Surrogate-model predictions

SmRh(111)/hexagonal CdSe(0001)B; estimated r2SCAN+rVV10 (remark: this method failed a lab check: work of separation); work of separation: 2.02 J m-2
NdCd(110)/CuRhO2(10-14); estimated r2SCAN+rVV10 (remark: this method failed a lab check: work of separation); work of separation: 3.77 J m-2
SrAgP(10-10)/ZnGa2O4(110); estimated r2SCAN+rVV10; work of separation: 0.98 J m-2
R-3 La4Ti3O12(10-14) on Pnma BeAl2O4(101); estimated r2SCAN+rVV10; work of separation: 1.97 J m-2
P63/mmc Ru(10-10) on Fm-3m Pd(100); estimated r2SCAN+rVV10; work of separation: 4.84 J m-2
Cmcm HfSi2(010) on Fdd2 PtF4(010); estimated r2SCAN+rVV10 (remark: this method failed a lab check: work of separation); work of separation: 5.28 J m-2
LaRhO3(100)/KMgH3(110); estimated r2SCAN+rVV10; work of separation: 2.93 J m-2
Rh(100)/CuInS2(110); estimated r2SCAN+rVV10 (remark: this method failed a lab check: work of separation); work of separation: 2.39 J m-2